Calculated results with some random noise added

cubic yttrium(III) oxide, Hf–Ge complex (Hf_Y–Ge_Y) by approximate DFT-HSE06 => transition level (2+/0) above Ev 3.15 eV